The numbers that follow are not calculations or measurements: all are machine-learned estimates of what the specified method would give. Some random noise has been added.

The entry for Pd on Sc's site next to interstitial Hf in cubic Sc2O3 (Ia-3) records the estimated HSE06 binding energy (neutral pair from neutral constituents, energy released on pairing) as 5.87 eV.
Note on the Ir(111)/spinel-type ZnGa2O4(001) stack with 2.9 atoms/nm² of S between the layers (remark: not checked against measurements): relaxed work of adhesion with estimated r2SCAN is 0.22 J/m2.
This section concerns a vacancy on the S sublattice paired with interstitial Cu in zinc-blende ZnS (F4̄3m), whose binding energy (positive if they attract) (between neutral defects) in estimated HSE06 is about 2.32 eV.
Question: For an overlayer of Sb(0001) on rock salt-type NaCl(001) with a sheet density of 8.1e14 B atoms per cm² at the buried interface (remark: this method failed a lab check: a work of adhesion's change between two substrates), what is the work of separation after relaxation in estimated r2SCAN+rVV10? Answer: about 0.3 J/m2.
The energy of segregation (dopant at the optimal interface site minus dopant in the semiconductor) obtained with estimated r2SCAN for an extra Hf atom between lattice sites at the Er/Si(001) interface (remark: an idealized interface) is about -1.71 eV.
At the estimated HSE06 level, the incremental interstitial binding energy for a vacancy decorated with four Mg on adjacent substitutional sites in diamond cubic Si (Fd-3m) with an extra Cu atom between lattice sites attached (remark: all defects neutral) is 2.1 eV.
The estimated HSE06 number for the pairing energy (neutral pair from neutral constituents, energy cost of separating the pair) of the magnesium-tantalum pair (Mg_Sc–Ta_i) in C-type scandium sesquioxide is 5.1 eV.
The predicted relaxed work of adhesion for the Ba(110)/rock salt-type MgO(001) interface after the addition of 2.8 atoms/nm² of S (remark: not checked against measurements), using estimated r2SCAN, is about 0.0 J/m2.
